Properties predicted by machine learning for materials that may not exist (not first-principles results):

Task: estimate the ML-r²SCAN result for NbWGa2 in I4/mmm.
Answer: ε_2 at 0.75 eV excluding the intraband (Drude) term 43

Task: estimate the ML-r²SCAN result for monoclinic CaLaCoGe2 in C2/m.
Answer: smallest principal Drude plasma energy ħω_p 1.2 eV

Task: estimate the ML-DD-r2SCANH result for orthorhombic NaScS2 in Pmmn.
Answer: difference between the lowest direct and fundamental band gaps (E_dir − E_g) in DD-r2SCANH 0.14 eV

Task: estimate the ML-r²SCAN result for ScVCoB6 in Pmma.
Answer: ε_2 at 5 eV excluding the intraband (Drude) term 9

Q: What does ML-r2SCAN+rVV10 shifted to the HSE06 gap give for tetragonal RbKNa2S2 in P4mm?
A: The ideal PCE at 0.5 μm absorber thickness (direct transitions only) is 1 %.

Q: What does ML-r2SCAN shifted to the HSE06 gap give for orthorhombic Rb2SiOF4 in Cmcm?
A: The estimated absorption onset energy minus bandgap is 0.71 eV.

Task: estimate the ML-r²SCAN result for CaPd9Sb2 in P4/mmm.
Answer: elastic constant C66 61 GPa

Task: estimate the ML-r2SCAN+rVV10 result for monoclinic K3Ca2IrSe6 in C2/m.
Answer: hole density-of-states effective mass 5 m_0

Q: What does ML-r²SCAN give for AgGe2O2(SbO4) in C2/c?
A: The shear wave velocity is 2.1 km/s.

Task: estimate the ML-r2SCAN+rVV10 result for trigonal AgYP2S6 in P-31c.
Answer: specific heat at constant volume at 298 K 0.47 J g⁻¹ K⁻¹

Q: What does ML-r²SCAN give for the neutral V_Zr defect in monoclinic K2ZrSe3 in C2/m (μ_Zr at the Zr-rich limit)?
A: The change in net magnetic moment is 0.0 Bohr magnetons.

Q: What does ML-PBEsol give for Zr3Ni3Sb4 in I-43d?
A: The largest atomic magnetic moment is 0.19 Bohr magnetons.

Task: estimate the ML-r²SCAN result for trigonal Pu2O2U in P-3m1.
Answer: mean sound speed 2.3 km/s

Q: What does ML-r²SCAN give for orthorhombic La3Ni4Cu4 in Immm?
A: The ε_2 at 1.25 eV excluding the intraband (Drude) term is 32.

Task: estimate the ML-r²SCAN result for Hf8Cu5Pb2 in P4/mmm.
Answer: ε_2 at 0.5 eV excluding the intraband (Drude) term 59

Task: estimate the ML-r²SCAN result for tetragonal FeRh4Sn2Ge in P4/mmm.
Answer: ε″(633 nm) 21

Task: estimate the ML-r²SCAN result for La2Mg3Zn29As3Au18 in I4/mmm.
Answer: elastic constant C66 31 GPa

Task: estimate the ML-r2SCAN+rVV10 result for monoclinic Hg2Mo2As3PSe4 in Pm.
Answer: estimated minimum direct band gap 0.8 eV

Q: What does ML-r²SCAN give for triclinic CaAg2Nb4O12 in P-1 (temp. 300 K)?
A: The median mean free path of heat carriers is 3.2 nm.

Task: estimate the ML-r²SCAN result for monoclinic C14H19NO3 in P21.
Answer: mean sound speed 2.3 km/s

Task: estimate the ML-r2SCAN+rVV10 result for C7H8ClV3O4 in Cc.
Answer: energy separation between the two highest valence bands 0.00 eV

Task: estimate the ML-r2SCAN+rVV10 result for orthorhombic Al3CrFe3Ni23Sn8 in Amm2.
Answer: ε_2 at 3 eV excluding the intraband (Drude) term 11

Task: estimate the ML-r²SCAN result for orthorhombic V3P2 in Pnma.
Answer: volume-normalised absorption cross-section of a small spherical particle in water over 400–700 nm 14 μm²/μm³

Q: What does ML-r²SCAN give for Mn2InAsO6 in P21/c?
A: The mean LO phonon frequency ω_LO is 59 meV.